Machine-learning estimates, not calculations

Within surrogate r2SCAN+rVV10, ZnAl2O4 (100) (Fd-3m) with a SrO (100) (Fm-3m) overlayer is found to have a work of separation (WoS) of 1.5 J/m2. Cmcm TiSi2(010) on Fd-3m ScNi2(110) was studied in surrogate r2SCAN+rVV10, where its work of separation (WoS) equals 4.4 J/m2. Within surrogate r2SCAN+rVV10, BPO4 (100) (I-4) with a BaHBr (001) (P4/nmm) overlayer is found to have a work of separation (WoS) of 0.2 J/m2. Within surrogate r2SCAN+rVV10, R-3m NaInSe2(01-12) on F-43m CdS(110) is found to have a work of separation (WoS) of 0.4 J/m2.